According to ML-r²SCAN+rVV10 with HSE06 band edges, a TiSi2(001) (Fddd)/LaOF(001) stack (remark: this method failed a lab check) has an electron barrier of 2.59 eV.